Surrogate-model predictions

Compound; Space group; Case; Functional; Result
monoclinic InGaZnO4; P2/m, monoclinic; Sc_{Zn}-Al_{Zn} pair, ordered arrangement of the alloy atoms; ML-estimated DFT-HSE06; Eb for Fermi level at the valence band maximum (energy released on pairing) -0.26 eV
beta-Si3N4; -; Li_{i}-B_{Si} pair; ML-estimated DFT-HSE06; Eb for B_{Si}⁻¹ + Li_{i}⁺¹ ⇌ (B_{Si}–Li_{i})⁰ (energy released on pairing) 1.13 eV
wurtzite GaN; P63mc; Ca on Ga's site next to interstitial Fe; ML-estimated DFT-HSE06; Eb for Fermi level at the conduction band minimum (energy released on pairing) 0.36 eV
m-ZrO2; -; Si_{O}-Ag_{Zr} pair; ML-DFT-HSE06; Eb for Ag_{Zr}⁻³ + Si_{O}⁰ ⇌ (Ag_{Zr}–Si_{O})⁻³ (energy released on pairing) 1.26 eV
wurtzite BeO; -; Fe_{i}-In_{Be} pair; ML-DFT-HSE06; Eb for In_{Be}⁺¹ + Fe_{i}⁰ ⇌ (In_{Be}–Fe_{i})⁺¹ (energy released on pairing) 0.67 eV
α-quartz SiO2; -; P_{O}-C_{O} pair; estimated DFT-HSE06; Eb for C_{O}⁰ + P_{O}⁺¹ ⇌ (C_{O}–P_{O})⁺¹ (energy released on pairing) 3.65 eV
c-In2O3; -; Ti_{In}-C_{In} pair; ML-estimated DFT-HSE06; Eb for neutral pair from neutral constituents (energy released on pairing) 0.24 eV
rutile SnO2; P42/mnm, tetragonal; N_{O}-Ca_{Sn} pair; ML-DFT-HSE06; Eb for Ca_{Sn}⁰ + N_{O}⁺² ⇌ (Ca_{Sn}–N_{O})⁺² (energy released on pairing) 3.68 eV